Likewise, Sn0.75In0.25 possesses an ML-estimated Debye temperature of 145 K.
Likewise, Ag2ZnSnTe4 possesses an ML-estimated Debye temperature of 178 K.